Estimates, from a fitted model

Columns: ML-estimated lattice parameter c [Å]; ML-estimated shear modulus [GPa]
Mg2La2Se2O3 (I4/mmm), 18.4 47
Fe3La4EuO12 (R32), 15.1 66
SnHf6Sb2 (P-62m), 4.54 56
Pb2Ir3Se2 (R-3m), 17.1 43
Cr0.58V0.42O2 (P42/mnm), 6.0 80
Sm2B5Pd14 (I4_1/amd), 7.7 50
Na8TeN2 (I4_1md), 8.9 18
VZnO3 (I4mm), 10.2 34
Pt6LaSn4 (P6_3/mmc), 9.8 46
GdCl3Cu0.7Ag0.3 (I4mm), 12.7 16
IrSnSr2O6 (I4/mcm), 9.5 50
CdAsSe3 (R-3), 19.3 16
Sc2CrB2Pd5 (P4/mbm), 3.96 63
K2Mn0.05Cd0.95Se2O6 (R-3m), 18.0 21
K4Hf2Pb3O12 (R-3c), 12.4 54
WCaN2 (P6_3/mmc), 11.5 170
Co2CsAs2 (I4/mmm), 14.5 31
ErCs3Ge2O7 (P6_3/mcm), 12.3 27
As2S2Se (R-3m), 16.8 16
HgNd2BaS5 (I4/mcm), 13.4 29
TmB2Cu3 (P6/mmm), 5.4 77
Sr2CoAg2(SeS)2 (I4/mmm), 18.4 24
TlLiO2 (R-3m), 15.2 35
ZnGeSb2 (I-42d), 12.1 29